# Predictions of a model fitted to DFT for known or invented materials (not first-principles results)

[ML-DFT (r2SCAN)] Cs12Br2Cl4O3 (C2/m): r2SCAN-calculated gap in the absence of spin-orbit effects = 1.76 eV